{"formula": "Cu3OsBr2Cl6", "sg": "P-6c2", "xc": "ML-DFT-HSE06", "predicted band gap [eV]": 0.5}